Values estimated by a neural network for known or invented materials (not calculations)

ML-r2SCAN gives a pair of Y_S and S_Y antisite defects in Y<sub>2</sub>(SO<sub>4</sub>)<sub>3</sub> (R-3c, no. 167) (charge: 0) an energy cost of swapping two nearby atoms of 5.52 eV.

ML-r2SCAN+rVV10 gives a pair of Ba_Sr and Sr_Ba antisite defects in SrBa<sub>2</sub>Sb<sub>2</sub> (P-3m1, no. 164) (charge: 0) an energy cost of swapping two nearby atoms of 0.05 eV.

ML-r2SCAN gives a pair of Mo_Cu and Cu_Mo antisite defects in Cu<sub>2</sub>MoO<sub>3</sub> (P2<sub>1</sub>, no. 4) (charge: 0) an energy cost of swapping two nearby atoms of 3.67 eV.

ML-r2SCAN gives Y and Rh on each other's sites in Y4Rh3 (R-3m) (charge: 0) an energy cost of swapping two nearby atoms of 3.51 eV.

ML-r2SCAN+rVV10 predicts that a pair of S_K and K_S antisite defects in K<sub>2</sub>SiSeS<sub>2</sub> (C2/m, no. 12) (charge: 0) has an energy cost of swapping two nearby atoms of 3.29 eV.

ML-r2SCAN gives a pair of Pt_Ni and Ni_Pt antisite defects in Ni<sub>20</sub>AlPt<sub>14</sub> (Fm-3m, no. 225) (charge: 0) an energy cost of swapping two nearby atoms of -0.03 eV.

ML-r2SCAN predicts that a pair of Cr_O and O_Cr antisite defects in Zr<sub>8</sub>OCr<sub>2</sub> (C2/m, no. 12) (charge: 0) has an energy cost of swapping two nearby atoms of 1.73 eV.

ML-r2SCAN gives As and Rh on each other's sites in CaRhAs (I41md) (charge: 0) an energy cost of swapping two nearby atoms of 1.75 eV.